Surrogate-model predictions

ML-predicted r2SCAN+rVV10 gives Pm-3m NbIr3(110) on P63/mmc Cd(10-10) a work of separation of 3.56 J/m².
ML-predicted r2SCAN+rVV10 gives a film of K3P(0001) [P63/mmc] on ZnPdF6(0001) [R-3] a work of separation of 2.47 J/m².